{"formula": "W2B on Cd2SeTe(110)", "xc": "ML-r²SCAN", "interfacial energy [J/m2]": 2.10}
{"formula": "Sc2IrAgC", "sg": "P2_12_12", "xc": "ML-r²SCAN", "unscreened plasma frequency [eV]": 2.83}
{"formula": "ordered ZnSe0.5S0.5", "sg": "R3m", "case": "Cl_i defect, in the growth that favours it most", "xc": "ML-r2SCAN with HSE06 band edges", "remark": "further charges may be stable", "ΔHf (EF = E_VBM + Eg/2) [eV]": 3.03}
{"formula": "Ca6Au2Ge9", "sg": "Fmm2", "case": "neutral V_Ca defect, Ca-rich", "xc": "ML-r²SCAN", "ΔEf [eV]": 3.10}
{"formula": "Na4FeI6F", "sg": "F-43m", "xc": "ML-PBEsol+U", "ε∞": 4.11}
{"formula": "HfGa2 on α-Ga2O3(11-20)", "xc": "ML-r2SCAN with HSE06 band edges", "remark": "this method failed a lab check", "barrier height ΦBn [eV]": 0.25}
{"formula": "NiAl(110) on Sn-ended SrSnO3(010) (orthorhombic perovskite type)", "xc": "ML-r2SCAN+rVV10", "remark": "this method failed a lab check", "W_sep [J/m2]": 2.00}
{"formula": "largely disordered RuZr on top of amorphous HfSiO4", "xc": "ML-r²SCAN", "remark": "a learned potential made the glass", "unrelaxed work of separation [J/m2]": 2.98}